Surrogate-model predictions

Formula; Method; Remark; Work of interfacial separation [J m-2]
Im-3m Na(100) on Fm-3m Cu(111); surrogate r2SCAN+rVV10; -; 1.19
tetragonal Hf₂Si(001)/orthorhombic InI(010) stack; surrogate r2SCAN+rVV10; this method failed a lab check: work of separation; 1.79